Surrogate-model predictions

tetragonal YB4 (100) on top of rhombohedral Al2O3 (0001) by surrogate r²SCAN+rVV10 (remark: this method failed a lab check: work of separation) => work of separation 2.51 J m-2